Formula  Symmetry  System  Theory  Remark  Result
monoclinic SnNbO<sub>4</sub>  C2/m, monoclinic  -  ML-r2SCAN+U  -  electron effective mass m* 1.7 m_e
KSb(CS3)(SH)2  Cmcm  -  ML-r²SCAN  -  formation energy from the elements -0.4 eV atom⁻¹
trigonal VGa<sub>15</sub>Si<sub>16</sub>O<sub>48</sub>  P31m, trigonal  -  ML-r²SCAN  -  incompressibility 163 GPa
Sb–Te–S glass (31 at.% Sb, 14 at.% Te and 55 at.% S)  -  -  ML-r2SCAN+D3  a learned potential made the glass  predicted E<sub>g</sub> (without band tails) 1.2 eV
orthorhombic Al<sub>3</sub>Zn<sub>2</sub>SbTeS<sub>4</sub>  Pmm2, orthorhombic  Br interstitial  an ML model of the study of a defect (r2SCAN+rVV10, against HSE06's band edges)  further charges may be stable  defect formation energy at mid-gap under the most favorable growth conditions 2.4 eV
hexagonal Ti<sub>6</sub>IrTe<sub>2</sub>  P-62m, hexagonal  -  ML-r²SCAN  -  formation energy from the elements -0.6 eV atom⁻¹
triclinic Tl<sub>3</sub>B<sub>3</sub>Se<sub>10</sub>  P-1, triclinic  -  ML-r²SCAN  -  electron effective mass m* 1.0 m_e
rhombohedral MgAl<sub>2</sub>Se<sub>4</sub>  R-3m, rhombohedral  Li at the Mg position  ML-r2SCAN+rVV10 with HSE06 band edges  further charges may be stable  (0/-) acceptor level above the valence band 0.6 eV